Calculated results with some random noise added

{"compound": "monoclinic hafnium oxide", "system": "Mg–Li defect pair (Mg_Hf–Li_i)", "method": "approximate HSE06", "remark": "the host may rearrange around Mg_Hf–Li_i(+1)", "transition level ε(+1/−1) measured from the VBM [eV]": 0.78}
{"compound": "α-alumina", "system": "Cl–O defect pair (Cl_O–O_i)", "method": "approximate HSE06", "remark": "at or just beyond a band edge in HSE06", "transition level ε(−1/−3) measured from the VBM [eV]": 8.19}
{"compound": "HfZrO4", "space_group": "Pc", "system": "Ga on Hf's site next to N on O's site, an ordered alloy", "method": "approximate HSE06", "remark": "Ga_Hf–N_O(-4) can rearrange into a lower defect; some electrons of Ga_Hf–N_O(-4) may be the host's own; the host may rearrange around Ga_Hf–N_O(-4)", "transition level ε(−2/−4) measured from the VBM [eV]": 5.58}
{"compound": "monoclinic ZrO2", "space_group": "P21/c", "system": "Sc on Zr's site next to Ti on Zr's site", "method": "approximate HSE06", "remark": "the host may rearrange around Sc_Zr–Ti_Zr(+1)", "transition level ε(+1/0) measured from the VBM [eV]": 0.34}
{"compound": "diamond cubic silicon", "system": "Pd on a lattice site", "method": "approximate HSE06", "transition level ε(0/−1) measured from the VBM [eV]": 0.69}
{"compound": "zinc-blende silicon carbide", "system": "O–vacancy defect pair (O_C–Vac_C)", "method": "approximate HSE06", "transition level ε(+1/0) measured from the VBM [eV]": 2.31}
{"compound": "beta-Ga2O3", "space_group": "C2/m", "system": "Be on Ga's site next to Be on Ga's site", "method": "approximate HSE06", "remark": "the host may rearrange around Be_Ga–Be_Ga(+1)", "transition level ε(+1/0) measured from the VBM [eV]": 1}
{"compound": "2H-aluminum nitride", "system": "Be–S defect pair (Be_Al–S_N)", "method": "approximate HSE06", "transition level ε(+1/0) measured from the VBM [eV]": 0.34}